Machine-learning estimates for materials that may not exist (not calculations).

Formula, Symmetry, Method, Sunlight absorbed by an opaque piece [%]
tetragonal Mg₄Pd₂Y, P4₂/mnm, ML-DFT (r2SCAN), 28.0